Values estimated by a neural network (not simulated directly).

Co2NbGa (Fm-3m) by ML-r2SCAN meta-GGA -> colour CIELAB (L*) 79.7
tetragonal Ga₂Rh₂Sr (No. 129) by ML-r2SCAN meta-GGA -> colour CIELAB (L*) 81.5
tetragonal Rh₃Ni₄ (No. 139) by ML-r2SCAN meta-GGA -> colour CIELAB (L*) 88.0
tetragonal ZnVSn₁₄ (No. 123) by ML-r2SCAN meta-GGA -> colour CIELAB (L*) 89.8
rhombohedral AlPt₆Ba₂P (No. 166) by ML-r2SCAN meta-GGA -> colour CIELAB (L*) 75.1
HfNbAs6 (Amm2) by ML-r2SCAN meta-GGA -> colour CIELAB (L*) 77.0
cubic CdNiDy₄ (No. 216) by ML-r2SCAN meta-GGA -> colour CIELAB (L*) 79.0
orthorhombic Au₃ZnBa₂ (No. 25) by ML-r2SCAN meta-GGA -> colour CIELAB (L*) 75.1
tetragonal Au₃Cu₂ (No. 139) by ML-r2SCAN meta-GGA -> colour CIELAB (L*) 82.3
Sc2Rh4Sn3Sb (P-4m2) by ML-r2SCAN meta-GGA -> colour CIELAB (L*) 75.7
tetragonal Zn₅BaSc₄ (No. 123) by ML-r2SCAN meta-GGA -> colour CIELAB (L*) 75.8
orthorhombic PtIn₃Hf₂Y₂ (No. 74) by ML-r2SCAN meta-GGA -> colour CIELAB (L*) 76.8
Y6Pt5Ag (Immm) by ML-r2SCAN meta-GGA -> colour CIELAB (L*) 72.9
tetragonal PdTi₄Fe₅ (No. 123) by ML-r2SCAN meta-GGA -> colour CIELAB (L*) 76.5
orthorhombic Cu₅MgSc₆ (No. 65) by ML-r2SCAN meta-GGA -> colour CIELAB (L*) 70.5
LaNiAg4 (P-6m2) by ML-r2SCAN meta-GGA -> colour CIELAB (L*) 81.5
hexagonal Pd₆SrGe₄ (No. 187) by ML-r2SCAN meta-GGA -> colour CIELAB (L*) 76.0
Sr2Au3RuIn4 (P-4m2) by ML-r2SCAN meta-GGA -> colour CIELAB (L*) 83.2
Ba2Sr4InGa3 (P-4m2) by ML-r2SCAN meta-GGA -> colour CIELAB (L*) 77.7
orthorhombic Ga₂NiZr (No. 63) by ML-r2SCAN meta-GGA -> colour CIELAB (L*) 76.3
Si4W5Nb (C2/m) by ML-r2SCAN meta-GGA -> colour CIELAB (L*) 77.8
tetragonal Pd₆In₁₀ScCa₂ (No. 139) by ML-r2SCAN meta-GGA -> colour CIELAB (L*) 82.9
AsTeSe3 (P21/m) by ML-r2SCAN+rVV10 -> colour CIELAB (L*) 76.3
tetragonal Sr₄MgLa₂Sb₃ (No. 115) by ML-r2SCAN meta-GGA -> colour CIELAB (L*) 64.3